Machine-learning estimates for known or invented materials.

With ML-r2SCAN + SOC, we obtain for HfOF₂ (Pca2₁, No. 29) a valence-band spin splitting of 0.58 meV.
With ML-r2SCAN + SOC, we obtain for Cs₃Cu₂Br₅ (Pnma, No. 62) a valence-band spin splitting of 0.00 meV.
Calculations on CdMnCl₆ (R-3m, No. 166) with ML-r2SCAN + SOC yield a valence-band spin splitting of 0.00 meV.
Calculations on C₂₀H₂₂Br₂I₂N₈O₄S₂ (P-1, No. 2) with ML-r2SCAN + SOC yield a valence-band spin splitting of 0.00 meV.
Calculations on TlAsS₂ (P2₁, No. 4) with ML-r2SCAN + SOC yield a valence-band spin splitting of 7.16 meV.
With ML-r2SCAN + SOC, we obtain for C₂₀H₂₀CuF₆V₄Cl (I-4, No. 82) a valence-band spin splitting of 2.73 meV.
With ML-r2SCAN + SOC, we obtain for RbBrF₄ (Immm, No. 71) a valence-band spin splitting of 0.00 meV.
With ML-r2SCAN + SOC, we obtain for C₂₆H₄₂Zn₄ (P-1, No. 2) a valence-band spin splitting of 0.00 meV.